Estimates for ideal, clean interfaces

estimated r2SCAN+rVV10 gives hexagonal Dy(10-10) with an orthorhombic Ni2Si(101) overlayer an interface separation energy of 3.57 J/m^2.

estimated r2SCAN+rVV10 predicts that cubic C(110) with a rhombohedral GaF3(10-14) overlayer has an interface separation energy of 1.64 J/m^2.

estimated r2SCAN+rVV10 gives tetragonal NbIr(110) with a cubic ScRh3(111) overlayer an interface separation energy of 4.94 J/m^2.

estimated r2SCAN+rVV10 predicts that cubic Li(100) with a monoclinic Hf2Te(001) overlayer has an interface separation energy of 1.05 J/m^2.

estimated r2SCAN+rVV10 predicts that P63/mcm Nb5N6(0001) on Pm-3m PrCd(111) has an interface separation energy of 3.24 J/m^2.

estimated r2SCAN+rVV10 predicts that cubic C(100) with an orthorhombic La3TaO7(100) overlayer has an interface separation energy of 1.33 J/m^2.

estimated r2SCAN+rVV10 gives hexagonal V2AlC(0001) with a monoclinic MoO2(100) overlayer an interface separation energy of 3.76 J/m^2.

estimated r2SCAN+rVV10 predicts that hexagonal Pt2Ge(11-21) with a tetragonal FePt(100) overlayer has an interface separation energy of 3.52 J/m^2.

estimated r2SCAN+rVV10 gives I4/mcm Zr2Ni(101) on Immm RbO(011) (remark: this method failed a lab check: work of separation) an interface separation energy of 0.86 J/m^2.

estimated r2SCAN+rVV10 predicts that hexagonal Hf2S(0001) with a hexagonal YCu5(10-10) overlayer has an interface separation energy of 3.62 J/m^2.

estimated r2SCAN+rVV10 predicts that R-3m RbLaS2(0001) on P312 SrGeTeO6(11-22) has an interface separation energy of 0.34 J/m^2.

estimated r2SCAN+rVV10 gives tetragonal CuBS2(103) with a tetragonal Ba4As2O(101) overlayer an interface separation energy of 1.27 J/m^2.

estimated r2SCAN+rVV10 predicts that monoclinic MgWO4(110) with a hexagonal AuSn(10-11) overlayer (remark: this method failed a lab check: work of separation) has an interface separation energy of 0.41 J/m^2.

estimated r2SCAN+rVV10 predicts that I4/mmm In(110) on P2/c GdTaO4(001) (remark: this method failed a lab check: work of separation) has an interface separation energy of 0.46 J/m^2.

estimated r2SCAN+rVV10 gives cubic Cs(110) with a cubic TiN(100) overlayer an interface separation energy of 0.35 J/m^2.

estimated r2SCAN+rVV10 gives P-3m1 Ti2O(01-11) on Fm-3m LuS(100) an interface separation energy of 1.48 J/m^2.

estimated r2SCAN+rVV10 predicts that tetragonal MoO2(100) with a tetragonal NbP(001) overlayer has an interface separation energy of 3.01 J/m^2.

estimated r2SCAN+rVV10 predicts that Pm-3m PrB6(111) on R-3m Sr3V2O8(0001) (remark: this method failed a lab check: work of separation) has an interface separation energy of 0.86 J/m^2.

estimated r2SCAN+rVV10 gives cubic TiIr3(111) with a rhombohedral NiS(11-20) overlayer an interface separation energy of 2.78 J/m^2.

estimated r2SCAN+rVV10 predicts that cubic CaF2(111) with a trigonal SiTe2(0001) overlayer (remark: this method failed a lab check: work of separation) has an interface separation energy of 0.25 J/m^2.

estimated r2SCAN+rVV10 gives cubic ZnSe2(100) with an orthorhombic AuSn4(010) overlayer (remark: this method failed a lab check: work of separation) an interface separation energy of 0.62 J/m^2.

estimated r2SCAN+rVV10 gives cubic ZnS(110) with a trigonal Si3N4(10-10) overlayer an interface separation energy of 1.65 J/m^2.

estimated r2SCAN+rVV10 predicts that cubic Ir3Ge7(100) with a cubic ZrC(100) overlayer has an interface separation energy of 2.22 J/m^2.

estimated r2SCAN+rVV10 gives P63/mmc WB2(0001) on Pmc21 AlGaN2(110) [wurtzite (10-10)] (remark: this method failed a lab check: work of separation) an interface separation energy of 3.69 J/m^2.